ML estimates for real and hypothetical materials (not first-principles results)

- Sc₃TaNb₃VSe₁₆ [P3, no. 143]: ML-r2SCAN+rVV10 predicted band gap 0.0 eV
- Y₄Be₄(AlO₄)[Al₃O₈(OH)₂](OH)₆ [P1, no. 1]: ML-r2SCAN+rVV10 predicted band gap 5.3 eV